amorphous Ga2O3/SnO2-doped ZnO (13 mol% Ga2O3 and 11.3 mol% SnO2)
functional: ML-r²SCAN+rVV10
remark: a learned potential made the glass
material density: 5.63 g/cc

Co64P23Ta13 amorphous alloy
functional: ML-r2SCAN
remark: a learned potential made the glass
material density: 9.76 g/cc

amorphous Co57Ta20Nb23
functional: ML-r2SCAN
remark: a learned potential made the glass
material density: 11.03 g/cc

a-Si0.49Ge0.22Zr0.18Ti0.11O2
functional: ML-r²SCAN+rVV10
remark: a learned potential made the glass
material density: 3.17 g/cc

amorphous Ga68Zr32 oxide
functional: ML-r²SCAN+rVV10
remark: a learned potential made the glass
material density: 5.26 g/cc

a-Bi2O3-La2O3-ZnO (30.8 mol% La2O3 and 29.1 mol% ZnO, balance Bi2O3)
functional: ML-r²SCAN+rVV10
remark: a learned potential made the glass
material density: 7.19 g/cc

amorphous SiO2/Y2O3-doped HfO2 (13.3 mol% SiO2 and 10.5 mol% Y2O3)
functional: ML-r²SCAN+rVV10
remark: a learned potential made the glass
material density: 7.89 g/cc

a-Ge15Sb22Si63
functional: ML-r²SCAN+rVV10
remark: a learned potential made the glass
material density: 4.29 g/cc

a-Zr0.63La0.37OxNy (N/(N+O) = 0.38)
functional: ML-r²SCAN+rVV10
remark: a learned potential made the glass
material density: 5.77 g/cc

a-In16Se58Te26
functional: ML-r²SCAN+rVV10
remark: a learned potential made the glass
material density: 5.24 g/cc

a-B42Fe51Mo7
functional: ML-r2SCAN
remark: a learned potential made the glass
material density: 7.10 g/cc

amorphous Zn50Te50 oxide
functional: ML-r²SCAN+rVV10
remark: a learned potential made the glass
material density: 5.52 g/cc

amorphous Sb26As19Se39Te16
functional: ML-r²SCAN+rVV10
remark: a learned potential made the glass
material density: 5.20 g/cc

a-Al2O3-Y2O3-HfO2 (35 mol% Y2O3 and 29.1 mol% HfO2, balance Al2O3)
functional: ML-r²SCAN+rVV10
remark: a learned potential made the glass
material density: 5.31 g/cc

a-SiO2-Ta2O5-PbO (20.1 mol% PbO and 11.7 mol% Ta2O5, balance SiO2)
functional: ML-r²SCAN+rVV10
remark: a learned potential made the glass
material density: 4.57 g/cc

amorphous Zn53Sb38Ge9 oxide
functional: ML-r²SCAN+rVV10
remark: a learned potential made the glass
material density: 5.77 g/cc